Surrogate-model predictions

Compound	Method	Remark	Result
P63/mcm Ti5Si3(10-10) on Fm-3m DyH2(110)	surrogate r²SCAN+rVV10	-	work of separation (WoS) 2.44 J/m²
tetragonal CaHI(001) on top of orthorhombic RuAs2(010)	surrogate r²SCAN+rVV10	-	work of separation (WoS) 0.21 J/m²
R-3m SrSn2As2(0001) on Fm-3m TiC(100)	surrogate r²SCAN+rVV10	-	work of separation (WoS) 0.74 J/m²
α-Ti3SiC2(0001) on top of cubic HfO2(111)	surrogate r²SCAN+rVV10	this method failed a lab check: work of separation	work of separation (WoS) 2.43 J/m²
tetragonal AgGaSe2(101) on top of tetragonal AcOBr(001)	surrogate r²SCAN+rVV10	-	work of separation (WoS) 0.2 J/m²
Imm2 Cu2GeTe3(010) on P6222 TaGe2(0001)	surrogate r²SCAN+rVV10	-	work of separation (WoS) 1.3 J/m²
Ni2B(112)–Rh(001) interface	surrogate r²SCAN+rVV10	this method has passed no lab check, and failed one on pairs that react	interfacial cleavage energy 4.62 J/m²
fcc Pd(111) on top of rock-salt GdSb(100)	surrogate r²SCAN+rVV10	-	work of separation (WoS) 3.15 J/m²
CsCl-type YbIn(110) on top of cubic SrS(100)	surrogate r²SCAN+rVV10	this method failed a lab check: work of separation	work of separation (WoS) 0.79 J/m²
Cmcm TiSi2(021) on R-3m SmSI(0001)	surrogate r²SCAN+rVV10	this method failed a lab check: work of separation	work of separation (WoS) 0.23 J/m²
Fm-3m Pt(100) on Pca21 Bi2MoO6(110)	surrogate r²SCAN+rVV10	this method failed a lab check: work of separation	work of separation (WoS) 1.2 J/m²
cubic LaMg2(110) on top of hexagonal Pd2Si(10-10)	surrogate r²SCAN+rVV10	-	work of separation (WoS) 2.88 J/m²